Output of a DFT surrogate for possibly hypothetical materials (not first-principles results)

We ran ML-r2SCANh on MgAl$_2$SiAs$_4$ (space group #121) and found that its formation energy per atom is -0.5 eV/atom.
We ran ML-r2SCAN on the lithium calcium tin selenide Li$_6$Ca$_2$SnSe$_6$ (space group #148) and found that its formation energy per atom is -1.5 eV/atom.